amorphous tellurium tantalum oxide (Te0.59Ta0.41O2.205) was studied in ML-r2SCAN (remark: a learned potential made the glass), where its ΔE_form equals -2.03 eV/atom.